Neural-network predictions for possibly hypothetical materials:

compound, space group, functional, remark, estimated bandgap [eV]
KEuTe₂O₈, #15, ML-DFT-HSE06, -, 3.25
Na6La2Si4WCN10, C2/m, ML-evGW0, -, 3.48
Na₂CaZnP₂, #1, ML-DFT-HSE06, -, 1.68
SiO(SeO3), C2/c, ML-DFT-HSE06, -, 5.68
SrMnCu3Ag6Se8, Pma2, ML-DFT-HSE06, -, 0.00
Rb₂RuBr₅Cl, #115, ML-DFT-HSE06, -, 1.58
Eu₂Ta₃RhS₉, #156, ML-DFT-HSE06, -, 0.03
BeVIn₂O₇, #14, ML-DFT-HSE06, -, 2.81
LiLaO2, P4/mmm, ML-evGW0, -, 3.91
MgBa₃O₄, #121, ML-G0W0 with spin-orbit coupling, -, 4.21
Ti₆VO₁₂, #1, ML-DFT-HSE06, -, 1.20
Ta2CuTe10Pd6, P-43m, ML-DFT-HSE06, -, 0.00
Ca₇PtSn₁₆O₃₂, #1, ML-G0W0 with spin-orbit coupling, -, 2.76
AgHg₂BS₄, #31, ML-DD-r2SCANH with spin-orbit coupling, -, 1.67
Sc₂MnAl₂F₁₆, #148, ML-GW (G0W0@r2SCAN), -, 7.42
BiSc3S6, R3, ML-DFT-HSE06, -, 2.38
KAgMoWO₇, #8, ML-DFT-HSE06, -, 3.69
AlHfF₆, #139, ML-DFT-HSE06, -, 2.48
NaBaAsS₃, #147, ML-DFT-HSE06, -, 3.07
CaSO₃, #62, ML-DFT-HSE06, -, 6.13
Li₂Ca₃CeSe₆, #12, ML-DFT-HSE06, -, 1.95
LaRhGa, #194, ML-DFT-HSE06, -, 0.00
Mo₃Te₂Se₄, #15, ML-G0W0 with spin-orbit coupling, -, 1.10
Pb₂MgUO₆, #146, ML-DFT-HSE06, -, 3.35
Zn2Ge3CN4, C2, ML-DFT-HSE06, -, 3.02
PbNd2O4, Fd-3m, ML-DFT-HSE06, 4f levels left out, 3.58
Ag₂Y₂Sn₂Mo₉O₂₄, #160, ML-DFT-HSE06, -, 1.81
FeZnTiPN₄, #82, ML-DFT-HSE06, -, 1.17
Ba₂SrHf₂O₇, #139, ML-DFT-HSE06, -, 5.13
Cs₄TiSnF₁₂, #164, ML-DFT-HSE06, -, 6.66
CeSnPN, #166, ML-DFT-HSE06, -, 0.74
CrGaWSeO₈, #59, ML-DFT-HSE06, -, 3.50